Estimates for ideal, clean interfaces

Calculations on AlInP₂(100) [zincblende (110)] with an YbPd(110) overlayer with ML-estimated r2SCAN+rVV10 (remark: this method failed a lab check: work of separation) yield an interfacial work of separation of 1.69 J m⁻².

With ML-estimated r2SCAN+rVV10, we obtain for YbIn(110) with a Sc₃InN(100) overlayer an interfacial work of separation of 1.92 J m⁻².

Calculations on Ba₂Bi₂O₅(10-1) with a PdHg(110) overlayer with ML-estimated r2SCAN+rVV10 (remark: this method failed a lab check: work of separation) yield an interfacial work of separation of 0.64 J m⁻².

With ML-estimated r2SCAN+rVV10, we obtain for Sc(0001) on Si-ended Ti3SiC2(0001) (312 MAX structure) (remark: this method has passed no lab check, and failed one on pairs that react) an interfacial work of separation of 4.15 J m⁻².

With ML-estimated r2SCAN+rVV10, we obtain for P63/m Sr3GaN3(0001) on Fm-3m CaF2(111) an interfacial work of separation of 0.65 J m⁻².

With ML-estimated r2SCAN+rVV10, we obtain for KF(100) with a Mg(10-10) overlayer (remark: this method failed a lab check: work of separation) an interfacial work of separation of 0.34 J m⁻².

With ML-estimated r2SCAN+rVV10, we obtain for Pd(001) on top of YF₃(010) (remark: this method failed a lab check: a work of adhesion's change between two substrates) an interfacial work of separation of 0.51 J m⁻².

Calculations on monoclinic MoO₂(100) with a Sn(100) overlayer with ML-estimated r2SCAN+rVV10 yield an interfacial work of separation of 0.79 J m⁻².